Properties predicted by machine learning for real and hypothetical materials (not first-principles results):

amorphous Ga12Ge12Te76; ML-HSE (remark: a learned potential made the glass); predicted band gap excluding tail states: 1.27 eV
amorphous Sb52Al48 oxide; ML-HSE (remark: a learned potential made the glass); predicted band gap including tail states: 3.89 eV
amorphous 43.1Ta2O5-19.5Al2O3-37.4SiO2 (mol%); ML-r²SCAN (remark: a learned potential made the glass); predicted band gap including tail states: 3.72 eV
amorphous Te80Ta20 oxynitride with 39% N; ML-r²SCAN (remark: a learned potential made the glass); predicted band gap including tail states: 1.82 eV
amorphous Si85Ti15 oxynitride with 29% N; ML-HSE (remark: a learned potential made the glass); predicted band gap including tail states: 3.13 eV
amorphous Si17Sb6Se77; ML-HSE (remark: a learned potential made the glass); predicted band gap excluding tail states: 2.33 eV
amorphous 80SiO2-8.1Sc2O3-11.9TiO2 (mol%); ML-r²SCAN (remark: a learned potential made the glass); predicted band gap including tail states: 3.51 eV
amorphous Mg50La36Ta8Si6 oxide; ML-r²SCAN (remark: a learned potential made the glass); predicted band gap including tail states: 3.93 eV
amorphous Ge30As18Te43Se9; ML-HSE (remark: a learned potential made the glass); predicted band gap excluding tail states: 1.38 eV
amorphous Ga6Si16As13Te23Se42; ML-HSE (remark: a learned potential made the glass); predicted band gap excluding tail states: 2.00 eV
amorphous Ga24Sb29Se47; ML-HSE (remark: a learned potential made the glass); predicted band gap excluding tail states: 1.87 eV
amorphous Si90Mg10 oxynitride with 11% N; ML-HSE (remark: a learned potential made the glass); predicted band gap including tail states: 5.06 eV
amorphous Ge12As23Se65; ML-r2SCAN+D3 (remark: a learned potential made the glass); predicted band gap excluding tail states: 1.78 eV
amorphous 53.2Al2O3-27Ta2O5-19.8SiO2 (mol%); ML-HSE (remark: a learned potential made the glass); predicted band gap including tail states: 5.01 eV
amorphous Ga25Se75; ML-HSE (remark: a learned potential made the glass); predicted band gap excluding tail states: 1.89 eV
amorphous Si65Al23Sc12 oxide; ML-HSE (remark: a learned potential made the glass); predicted band gap including tail states: 5.71 eV
amorphous Si11Ge10As3Se76; ML-HSE (remark: a learned potential made the glass); predicted band gap excluding tail states: 2.47 eV
amorphous Ge26Si21Se53; ML-HSE (remark: a learned potential made the glass); predicted band gap excluding tail states: 2.14 eV
amorphous Ga20Ge46Te14S20; ML-HSE (remark: a learned potential made the glass); predicted band gap excluding tail states: 1.69 eV
amorphous Si9As16Sb15Te54Se6; ML-r2SCAN+D3 (remark: a learned potential made the glass); predicted band gap excluding tail states: 1.12 eV
amorphous Ge7Te89Se4; ML-r2SCAN+D3 (remark: a learned potential made the glass); predicted band gap excluding tail states: 0.88 eV
amorphous Si23Ga11Te63Se3; ML-r2SCAN+D3 (remark: a learned potential made the glass); predicted band gap excluding tail states: 1.27 eV
amorphous Si5As3Te92; ML-r2SCAN+D3 (remark: a learned potential made the glass); predicted band gap excluding tail states: 0.88 eV
amorphous 23.8Al2O3-46.2SiO2-19.2Y2O3-10.8La2O3 (mol%); ML-HSE (remark: a learned potential made the glass); predicted band gap including tail states: 5.60 eV